1. PdMnCl6 (C2/m, no. 12): ML-r²SCAN+rVV10 electron density of states mass 3.9 m_e
2. Ca3Eu2BiI7 (Pnma, no. 62): ML-r²SCAN+rVV10 electron density of states mass 0.87 m_e
3. C13H15NPdS2 (P21): ML-r²SCAN+rVV10 electron density of states mass 8.1 m_e
4. K2SrCaZn2Cl10 (P4/n, no. 85): ML-r²SCAN+U+rVV10 electron density of states mass 0.46 m_e
5. K2MgCO4 (C2/m, no. 12): ML-r²SCAN+U electron density of states mass 0.53 m_e
6. Ba4CaAlF13 (Imm2): ML-r2SCAN electron density of states mass 0.55 m_e
7. Na2MnIr2S6 (C2/m): ML-r2SCAN electron density of states mass 5.4 m_e
8. KAtO3 (R3m, no. 160): ML-r2SCAN electron density of states mass 0.56 m_e
9. Mg2Te3 (P21/c, no. 14): ML-r2SCAN electron density of states mass 1.33 m_e
10. Rb4La3ScS8 (R-3m, no. 166): ML-r²SCAN+rVV10 electron density of states mass 1.19 m_e
11. Rb5BrF4 (C2/m, no. 12): ML-r²SCAN+rVV10 electron density of states mass 0.50 m_e
12. Se15K10O3 (Cc, no. 9): ML-r²SCAN+rVV10 electron density of states mass 2.7 m_e